# Learned estimates of DFT results for real and hypothetical materials (not calculations)

According to ML-r2SCAN shifted to the HSE06 gap, NaYCd2S4 (sodium yttrium cadmium sulfide) (P-3m1) has a direct-transition absorption onset at α = 1 × 10⁴ cm⁻¹ of 3.08 eV.
At the ML-r2SCAN+rVV10 shifted to the HSE06 gap level, H25C18S3N3O5 (Pccm) shows a direct-transition absorption onset at α = 1 × 10⁴ cm⁻¹ of 3.51 eV.
At the ML-r2SCAN+rVV10 shifted to the HSE06 gap level, FrMnCl6 (francium manganese chloride) (P-1) shows a direct-transition absorption onset at α = 1 × 10⁴ cm⁻¹ of 1.17 eV.
According to ML-r2SCAN shifted to the HSE06 gap, Sn2Ge2O7 (C2) has a direct-transition absorption onset at α = 1 × 10⁴ cm⁻¹ of 3.29 eV.
According to ML-r2SCAN+rVV10 shifted to the HSE06 gap, ordered NaSn0.5Ge0.5P (P3m1) has a direct-transition absorption onset at α = 1 × 10⁴ cm⁻¹ of 1.78 eV.
According to ML-r2SCAN shifted to the HSE06 gap, Rb2Ti4O9 (P63/m) has a direct-transition absorption onset at α = 1 × 10⁴ cm⁻¹ of 4.89 eV.
According to ML-r2SCAN shifted to the HSE06 gap + SOC, Rb3SrI5 (rubidium strontium iodide) (Pnma) has a direct-transition absorption onset at α = 1 × 10⁴ cm⁻¹ of 4.66 eV.
At the ML-r2SCAN+rVV10 shifted to the HSE06 gap level, C16H15YO2 (P-1) shows a direct-transition absorption onset at α = 1 × 10⁴ cm⁻¹ of 3.89 eV.
At the ML-r2SCAN shifted to the HSE06 gap level, Ba3Sb2O2(PO4)4 (P-1) shows a direct-transition absorption onset at α = 1 × 10⁴ cm⁻¹ of 5.52 eV.
At the ML-r2SCAN+rVV10 shifted to the HSE06 gap level, Si14H13N3OS (P-1) shows a direct-transition absorption onset at α = 1 × 10⁴ cm⁻¹ of 2.87 eV.
At the ML-r2SCAN+rVV10 shifted to the HSE06 gap level, NaBCl4 (Pmn21) shows a direct-transition absorption onset at α = 1 × 10⁴ cm⁻¹ of 7.43 eV.
According to ML-r2SCAN shifted to the HSE06 gap + SOC, SrLaScO4 (strontium lanthanum scandium oxide) (Aea2) has a direct-transition absorption onset at α = 1 × 10⁴ cm⁻¹ of 5.23 eV.